## Mg2NbN3 (Immm)
ML-r²SCAN results
predicted spin-orbit-corrected direct band-gap energy: 1.22 eV